Predictions of a model fitted to DFT (not first-principles results)

Crystal; Symmetry; Functional; α (VB spin splitting) [eV Å]
orthorhombic Ba3GeTe4; Pnma, orthorhombic; ML-r²SCAN+SOC; 0.0000